Surrogate-model predictions for possibly hypothetical materials (not first-principles results):

1. ScRh2In (space group P63/mmc), Sc migration by the interstitial mechanism, path: the easiest: ML-r²SCAN on a learned potential's paths migration energy barrier 0.91 eV